KGdS₄ (P4/nbm); ML-r2SCAN+rVV10; conduction-band effective mass: 0.81 m_e
Tl2Sr3I8 (C2/m); ML-r2SCAN+rVV10; conduction-band effective mass: 0.72 m_e